Surrogate-model predictions

c-elemental silicon, C–Hf defect pair (C_{Si}–Hf_{Si}) by estimated hybrid DFT (HSE06) → E_b for Fermi energy at the valence band edge (energy released on pairing) 0.66 eV
rutile germanium(IV) oxide, B–H defect pair (B_{Ge}–H_{i}) by ML-hybrid DFT (HSE06) → E_b for neutral defects (energy released on pairing) 4.31 eV
InGaZnO4 (indium gallium zinc oxide) [P2/m, no. 10], Nb–Y defect pair (Nb_{Zn}–Y_{Zn}), an ordered alloy by ML-hybrid DFT (HSE06) → E_b for (Nb_{Zn}-Y_{Zn})^{3+} from Nb_{Zn}^{2+} + Y_{Zn}^{+} (energy released on pairing) -0.44 eV
corundum (aluminum(III) oxide), Ba–Si defect pair (Ba_{Al}–Si_{O}) by surrogate hybrid DFT (HSE06) → E_b for Fermi energy at mid-gap (energy released on pairing) 1.32 eV
monoclinic HfO2 [P21/c], S on O's site next to interstitial vanadium (V, which isn't a vacancy) by estimated hybrid DFT (HSE06) → E_b for (S_{O}-vanadium_{i})^{2+} from S_{O}^{0} + vanadium_{i}^{2+} (energy released on pairing) 0.34 eV
CaF2 [Fm-3m], Cu on Ca's site next to interstitial O by estimated hybrid DFT (HSE06) → E_b for (Cu_{Ca}-O_{i})^{0} from Cu_{Ca}^{0} + O_{i}^{0} (energy released on pairing) 0.81 eV
wurtzite ZnO [P63mc], Ca on Zn's site next to a vacancy of O by ML-predicted hybrid DFT (HSE06) → E_b for (Ca_{Zn}-V_{O})^{2+} from Ca_{Zn}^{0} + V_{O}^{2+} (energy released on pairing) 0.09 eV
4H-carborundum, Zn–N defect pair (Zn_{C}–N_{i}) by ML-hybrid DFT (HSE06) → E_b for neutral defects (energy released on pairing) 1.9 eV
anatase (titanium(IV) oxide), Ca–Zn defect pair (Ca_{Ti}–Zn_{Ti}) by ML-estimated hybrid DFT (HSE06) → E_b for (Ca_{Ti}-Zn_{Ti})^{4-} from Ca_{Ti}^{2-} + Zn_{Ti}^{2-} (energy released on pairing) -0.33 eV
monoclinic zirconium(IV) oxide [P2_1/c, no. 14], Si–C defect pair (Si_{Zr}–C_{i}) by ML-predicted hybrid DFT (HSE06) → E_b for (Si_{Zr}-C_{i})^{2+} from Si_{Zr}^{0} + C_{i}^{2+} (energy released on pairing) 2.58 eV
α-gallium mononitride, Sn–Sr defect pair (Sn_{Ga}–Sr_{Ga}) by ML-predicted hybrid DFT (HSE06) → E_b for (Sn_{Ga}-Sr_{Ga})^{+} from Sn_{Ga}^{+} + Sr_{Ga}^{0} (energy released on pairing) 0.13 eV
wurtzite aluminium nitride [P6_3mc, no. 186], In–Si defect pair (In_{Al}–Si_{Al}) by ML-predicted hybrid DFT (HSE06) → E_b for (In_{Al}-Si_{Al})^{+} from In_{Al}^{0} + Si_{Al}^{+} (energy released on pairing) 0.07 eV
ordered Hf0.5Zr0.5O2 [Pc, no. 7], Lu–Ta defect pair (Lu_{Hf}–Ta_{Zr}), an ordered alloy by surrogate hybrid DFT (HSE06) → E_b for (Lu_{Hf}-Ta_{Zr})^{4-} from Lu_{Hf}^{-} + Ta_{Zr}^{3-} (energy released on pairing) -0.25 eV
sinoite (disilicon dinitride oxide), Ge–O defect pair (Ge_{Si}–O_{Si}) by surrogate hybrid DFT (HSE06) → E_b for (Ge_{Si}-O_{Si})^{4-} from Ge_{Si}^{2-} + O_{Si}^{2-} (energy released on pairing) -0.14 eV
zinc-blende ZnS [F-43m, no. 216], F–H defect pair (F_{S}–H_{i}) by ML-hybrid DFT (HSE06) → E_b for Fermi energy at mid-gap (energy released on pairing) 0.77 eV
zinc-blende SiGe [F-43m], Mg on Si's site next to Sc on Ge's site, an ordered alloy by ML-estimated hybrid DFT (HSE06) → E_b for (Mg_{Si}-Sc_{Ge})^{0} from Mg_{Si}^{0} + Sc_{Ge}^{-} + h⁺ (energy released on pairing) 0.72 eV
bixbyite diindium trioxide, La–F defect pair (La_{In}–F_{i}) by ML-predicted hybrid DFT (HSE06) → E_b for (La_{In}-F_{i})^{-} from La_{In}^{0} + F_{i}^{-} (energy released on pairing) 0.56 eV
C [Fd-3m], Zn on C's site next to interstitial H by ML-predicted hybrid DFT (HSE06) → E_b for (Zn_{C}-H_{i})^{0} from Zn_{C}^{0} + H_{i}^{0} (energy released on pairing) 3.31 eV
HfSiO4 [I41/amd], K on Hf's site next to Si on Hf's site by ML-hybrid DFT (HSE06) → E_b for neutral defects (energy released on pairing) 1.63 eV
alpha-quartz silicon(IV) oxide [P3_221, no. 154], Cu–Li defect pair (Cu_{i}–Li_{i}) by ML-predicted hybrid DFT (HSE06) → E_b for Fermi energy at the conduction band edge (energy released on pairing) -0.05 eV
β-gallium sesquioxide [C2/m, no. 12], Ba–F defect pair (Ba_{Ga}–F_{O}) by ML-hybrid DFT (HSE06) → E_b for neutral defects (energy released on pairing) 4.01 eV
zinc-blende GaAs [F-43m], P on Ga's site next to Si on As's site by estimated hybrid DFT (HSE06) → E_b for (P_{Ga}-Si_{As})^{+} from P_{Ga}^{2+} + Si_{As}^{-} (energy released on pairing) 1.07 eV
rutile tin(IV) oxide, N–Si defect pair (N_{O}–Si_{Sn}) by ML-estimated hybrid DFT (HSE06) → E_b for Fermi energy at the conduction band edge (energy released on pairing) -0.13 eV
zinc-blende InP [F-43m], Be on In's site next to interstitial Ni by surrogate hybrid DFT (HSE06) → E_b for Fermi energy at the valence band edge (energy released on pairing) 1 eV